Surrogate-model predictions

According to ML-HSE06, the Zr-Si pair (Zr_C–Si_C) in 4H-SiC (remark: shallow levels aren't counted) has a transition level below conduction band (+3/+2) of 2.94 eV.
At the surrogate HSE06 level, the vacancy-Sn pair (V_O–Sn_Zr) in m-ZrO2 (remark: shallow levels aren't counted) shows a transition level above valence band (0/-2) of 4.61 eV.
At the ML-HSE06 level, the vacancy-Y pair (V_Al–Y_Al) in θ-Al2O3 (remark: shallow levels aren't counted) shows a transition level above valence band (+1/0) of 0.68 eV.
At the ML-predicted HSE06 level, Nb on Ti's site next to Zr on Ti's site in rutile TiO2 (P42/mnm) shows a binding energy (positive if they attract) (between neutral defects) of -0.03 eV.
At the ML-HSE06 level, the Na-Mo pair (Na_Ga–Mo_Ga) in monoclinic Ga2O3 shows a binding energy (positive if they attract) (Mo_Ga(+3) + Na_Ga(-1) → Mo_Ga–Na_Ga(+2)) of 1.6 eV.
At the ML-estimated HSE06 level, the Li-S pair (Li_i–S_Ge) in Ge shows a binding energy (positive if they attract) (Fermi level at mid-gap) of 0.53 eV.
According to ML-predicted r2SCAN, diffusion of the Cd_La-V_La complex in hexagonal La2O3 (P-3m1, trigonal) (4- charge state) has a migration barrier of 1.46 eV.
According to surrogate r2SCAN, interstitial Ta diffusion in bixbyite Sc2O3 (Ia-3, cubic) (3+ charge state) has a migration barrier of 2.16 eV.
According to surrogate HSE06, the Ti-Cu pair (Ti_Hf–Cu_Hf) in HfZrO4 (Pc, monoclinic) (long-range-ordered alloy) has a binding energy (positive if they attract) (Fermi level at the host's own trapped hole's level) of 0.23 eV.
According to ML-HSE06, the Na-Ag pair (Na_i–Ag_Si) in Si has a binding energy (positive if they attract) (between neutral defects) of 1.14 eV.
According to ML-estimated HSE06, interstitial Be next to interstitial Cr in tetragonal SrTiO3 (I4/mcm) has a binding energy (positive if they attract) (Be_i(+2) + Cr_i(+3) → Be_i–Cr_i(+5)) of -0.15 eV.
At the ML-predicted HSE06 level, the vacancy-As pair (V_P–As_In) in InP shows a binding energy (positive if they attract) (As_In(0) + v_P(+1) → As_In–v_P(+1)) of 1.25 eV.
According to surrogate HSE06, the S-F pair (S_N–F_N) in GaN has a binding energy (positive if they attract) (F_N(+2) + S_N(+1) → F_N–S_N(+3)) of -0.79 eV.
At the ML-estimated HSE06 level, La on Ga's site next to interstitial C in zinc-blende GaP (F-43m) shows a binding energy (positive if they attract) (Fermi level at the conduction band's bottom) of 0.46 eV.
According to surrogate HSE06, N on O's site next to Na on Hf's site in monoclinic HfO2 (P21/c) has a binding energy (positive if they attract) (N_O(-1) + Na_Hf(-3) → N_O–Na_Hf(-4)) of -1.07 eV.
At the ML-HSE06 level, the Li-I pair (Li_i–I_S) in 2H-WS2 (P63/mmc, hexagonal) shows a binding energy (positive if they attract) (Fermi level at the conduction band's bottom) of -0.51 eV.
At the surrogate HSE06 level, the Cl-Be pair (Cl_i–Be_C) in cubic diamond (C) (remark: shallow levels aren't counted) shows a transition level below conduction band (0/-1) of 3.21 eV.
At the ML-HSE06 level, Mn on Si's site next to Na on Si's site in HfSiO4 (I41/amd) shows a binding energy (positive if they attract) (Mn_Si(0) + Na_Si(-2) → Mn_Si–Na_Si(-2)) of 0.85 eV.
At the estimated HSE06 level, diffusion of the Ti_Zn-V_Zn complex in ZnTe (3- charge state) shows a migration barrier of 1.54 eV.
According to surrogate HSE06, the Sn-As pair (Sn_B–As_B) in h-BN (P63/mmc, hexagonal) has a binding energy (positive if they attract) (Fermi level at the valence band's top) of -1.83 eV.
According to ML-predicted HSE06, the S-F pair (S_O–F_O) in bixbyite In2O3 (Ia-3, cubic) has a binding energy (positive if they attract) (F_O(+1) + S_O(+4) → F_O–S_O(+5)) of -1.01 eV.
According to ML-predicted r2SCAN, interstitial O diffusion in bulk 2H-MoS2 (P63/mmc, hexagonal) (neutral charge state) has a migration barrier of 1.42 eV.
According to ML-HSE06, the Zr-K pair (Zr_Sn–K_Sn) in rutile SnO2 (P42/mnm, tetragonal) has a binding energy (positive if they attract) (between neutral defects) of 0.74 eV.
At the ML-HSE06 level, the P-Mg pair (P_Ga–Mg_Zn) in InGaZnO4 (P2/m, monoclinic) (long-range-ordered alloy) shows a binding energy (positive if they attract) (Mg_Zn(0) + P_Ga(0) → Mg_Zn–P_Ga(0)) of 0.11 eV.